ML-DFT-PBEsol gives Cu$_{4}$Tb$_{3}$Ge$_{4}$ (Immm) a modulus of rigidity (G) of 73 GPa.